Values estimated by a neural network for possibly hypothetical materials (not first-principles results).

1. Ti3GeO8 (space group P-43m), V_Ge^0 defect, Ge-rich conditions: ML-DFT-r2SCAN defect formation energy 9.13 eV
2. Hf5S4 (space group C2/m), neutral S vacancy, S-rich: ML-DFT-r2SCAN defect formation energy 3.98 eV
3. Ba5Ti2O9 (barium titanium oxide) (space group P321), V_O^0 defect, O-rich conditions: ML-DFT-r2SCAN defect formation energy 5.96 eV
4. CaMnSiS4 (space group Ama2), V_Mn^0 defect, Mn-rich conditions: ML-DFT-r2SCAN defect formation energy 3.31 eV
5. AgMnP2Se6 (space group C2), V_Se^0 defect, Se-rich conditions: ML-DFT-r2SCAN defect formation energy 0.65 eV
6. La2PdO4 (space group Cmce), neutral O vacancy, O-rich: ML-DFT-r2SCAN defect formation energy 2.37 eV
7. ordered Mg0.5Cd0.5S (space group P3m1), V_Mg^0 defect, Mg-rich conditions: ML-DFT-r2SCAN defect formation energy 6.30 eV
8. KSrNbWO6 (space group Pmmm), V_O^0 defect, O-rich conditions: ML-DFT-r2SCAN defect formation energy 6.14 eV
9. Zn6Si7As6Se9 (space group I-4m2), neutral Se vacancy, Se-rich: ML-r2SCAN+rVV10 defect formation energy 3.09 eV
10. NaNb2O4 (space group Pbcm), neutral O vacancy, O-rich: ML-DFT-r2SCAN defect formation energy 5.51 eV
11. Ca5Bi3F (calcium bismuth fluoride) (space group I4/mcm), V_F^0 defect, F-rich conditions: ML-r2SCAN+rVV10 defect formation energy 6.09 eV
12. Ti3Au4Sn4 intermetallic (space group I-42m), V_Sn^0 defect, Sn-rich conditions: ML-DFT-r2SCAN defect formation energy 3.13 eV